Properties predicted by machine learning:

With ML-r2SCAN meta-GGA, we obtain for Li15Mg5In2Ga6C4 in I-4m2 a shear elastic modulus of 42.7 GPa. With ML-r2SCAN meta-GGA, we obtain for TiTa3O6(3-1-24) surface in R-3 an ionization energy of 4.21 eV. Calculations on Ni4Sn3GeP8 in P2/m with ML-r2SCAN meta-GGA yield a bulk modulus B0 of 109 GPa. Calculations on MgNb2O6(100) covered by AlSb(110) with ML-r²SCAN+rVV10 with HSE06 band edges yield a VBO (AlSb − MgNb2O6) of 3.63 eV.